Surrogate-model predictions for real and hypothetical materials (not first-principles results):

compound & method & remark & Schottky barrier height for electrons [eV] \\
\hline
Ag/c-BN(110) Schottky contact & ML-r2SCAN with HSE06 band edges & this method failed a lab check & 1.98 \\